Output of a DFT surrogate for known or invented materials (not simulated directly):

hexagonal calcium niobium nickel telluride Ca$_4$NbNi$_3$Te$_8$ (#180) was studied in ML-DFT (r2SCAN), where its VLT (10 nm film) equals 48.0 %.